Estimates, from a fitted model

Columns: ML-estimated linear thermal expansion coefficient [ppm/K]; ML-estimated shear modulus [GPa]; ML-estimated Debye θ [K]
LiYbS2, 17 33 300
V1.21Fe0.79, 10 90 490
Co0.17Zn0.83O (Fm-3m), 9 49 440
CaTi3.53Fe0.47Cu3O12, 9 100 620
Hf3AuF15, 15 18 220
NdSiVO6, 6.7 55 490
Mo0.4V0.6, 7.8 63 390
Rh1.96V0.04O3, 7.4 90 480
Cu0.9S0.1, 17 44 300
Rb3Au8S6, 34 7.0 100
LiPrO2, 15 54 410
Ca2ZrTe4, 15 19 190
monoclinic Eu2Si3 (C2/m), 15 42 310
Y0.3Cr1.7O3, 7.8 110 660
Ti3N4, 9 150 770
HfSm2O5, 8 69 390